# Predictions of a model fitted to DFT for real and hypothetical materials (not simulated directly)

formula  space group  functional  predicted energy band gap [eV]
Ga21Mn6Rh4SrTa3  Pm  ML-r²SCAN  0.00